Predictions of a model fitted to DFT

At the ML-r²SCAN+U and HSE06 level, Fe3V2W(PO4)6 [R3] shows an electronic contribution to the dielectric constant of 3.53.

According to ML-r2SCAN, Cd3Zn8GeTe12 [P1] has an electronic dielectric permittivity ε_el (r2SCAN meta-GGA) of 8.4.

At the ML-r2SCAN level, AgAlSi2O6 [C2/c] shows an electronic contribution to the dielectric constant of 2.76.

At the ML-HSE06 level, PbZnF6 [R-3] shows an electronic contribution to the dielectric constant of 2.45.

At the ML-HSE06, on the structure from r²SCAN level, Sc2S3O12 [Pbcn] shows a high-frequency dielectric constant (HSE06) of 2.50.

According to ML-r²SCAN and r²SCAN+rVV10, PSiSe3 [R-3] has an electronic contribution to the dielectric constant of 7.25.

According to ML-HSE06, BeNb7Zn15H7O37 [P-1] has an electronic contribution to the dielectric constant of 3.45.

At the ML-r²SCAN+U and HSE06 level, V4CrCo4Sb3As6O38 [Pmmn] shows an electronic contribution to the dielectric constant of 3.92.

At the ML-r²SCAN and HSE06 level, Cu2TbRuO6 [P21/c] shows an electronic contribution to the dielectric constant of 6.83.

At the ML-HSE06 level, NaPbInF6 [P42nm] shows an electronic contribution to the dielectric constant of 2.31.

At the ML-HSE06 level, Cs7Ni4F15 [P2_1/c] shows an electronic contribution to the dielectric constant of 2.29.

At the ML-r²SCANh level, Na3AuO3 [Pmmm] shows an electronic contribution to the dielectric constant of 3.29.

At the ML-r²SCAN and r²SCAN+rVV10 level, Na2Ni(SO3)2·2H2O [P-1] shows an electronic contribution to the dielectric constant of 2.61.

According to ML-r²SCAN+U+rVV10 and HSE06, In2Co6Mo3O3F17 [P2_1] has an electronic contribution to the dielectric constant of 3.09.

At the ML-r²SCAN+U and HSE06 level, CaMnP2O6 [P42mc] shows an electronic contribution to the dielectric constant of 2.76.

At the ML-r2SCAN level, titanite-type CaAlSiO4F shows an electronic contribution to the dielectric constant of 2.82.